Machine-learning estimates, not calculations

We ran ML-estimated HSE06 on Au on C's site next to N on C's site in diamond and found that its energy lowering upon pairing, Au_C(0) + N_C(+1) → Au_C–N_C(+1) is 2.51 eV.
We ran ML-predicted HSE06 on a nickel interstitial beside barium on the hafnium site in monoclinic HfO2 and found that its stabilization energy of the pair in Ba_Hf(-2) + Ni_i(+1) → Ba_Hf–Ni_i(-1) is 0.92 eV.
When a nearest-neighbor pair of Sb substituting for In and Ga in place of one P atom in zinc-blende InP is calculated with ML-predicted HSE06 (remark: shallow levels aren't counted), the +2/+1 thermodynamic level below the CBM is 1.15 eV.
We ran ML-predicted HSE06 on the C_Ga-Ga_i complex in β-Ga2O3 and found that its binding energy with pair and constituents neutral is 3.3 eV.
When substitutional Y on the Ge sublattice paired with a C interstitial in quartz-type GeO2 is calculated with ML-predicted HSE06, the binding energy (positive if they attract) (between neutral defects) is 3.34 eV.
We ran ML-HSE06 on a complex of nickel replacing a gallium atom and an extra, interstitial hydrogen atom in alpha-GaN and found that its pair binding energy for a Fermi level at the valence band's top is 0.34 eV.
When interstitial Au diffusion in BAs (F-43m) (zinc-blende, charge +1) is calculated with ML-estimated r2SCAN, the migration enthalpy is 1.19 eV.
When a B atom occupying a Mg site paired with interstitial O in rock-salt MgO is calculated with ML-HSE06 (remark: shallow levels aren't counted), the E_C − ε(+2/+1) is 5.82 eV.